Values estimated by a neural network for materials that may not exist:

Cs4Ge3Br10 (No. 139) | ML-r2SCAN+rVV10 shifted to the HSE06 gap | n(589 nm): 2.67
I4/mcm CuAl2(110) on Pa-3 RuSe2(100) | ML-r2SCAN+rVV10 | minimum distance across the interface d_min: 2.38 Å